ML estimates for materials that may not exist (not simulated directly):

1. Sr2ZnMoO6 [#1]: ML-r2SCAN+U shifted to the HSE06 gap α at 589 nm (direct transitions only) 0.0 per μm
2. CsK2Ag3Bi2 [#166]: ML-r2SCAN shifted to the HSE06 gap + SOC n(0) 3.15
3. Na2Ge2BiSbTe4 [#163]: ML-HSE predicted smallest same-k valence-to-conduction gap with SOC 0.66 eV
4. Ca3Cr2O7 [#139]: ML-r2SCAN+U effective hole mass parallel to the ab plane 2.12 m_e
5. LiHgAs [#70]: ML-HSE predicted smallest same-k valence-to-conduction gap with SOC 0.94 eV
6. Fr2CeCu3F12 [R-3m]: ML-r2SCAN+U saturation magnetic polarisation Js 0.039 T
7. Cu2GeO4 [R-3m]: ML-r2SCAN+U and PBEsol+U band center of the strongest IR absorption 650 cm-1
8. La4Ga7Cu7 [#225]: ML-r²SCAN E_coh with spin-orbit coupling 3.87 eV atom⁻¹
9. Mo6O [#162]: ML-r²SCAN phonon free energy at 298 K 3 meV/atom
10. La4Ti6Ga25Cu5 [#160]: ML-r²SCAN wavelength of the reflectance dip 494 nm
11. TiAl (101)/PbS (100) interface: ML-r2SCAN+rVV10 shortest interatomic distance across the interface 2.34 Å
12. Ba3Ga5Te2F17 [P212121]: ML-HSE predicted min. direct gap 4.05 eV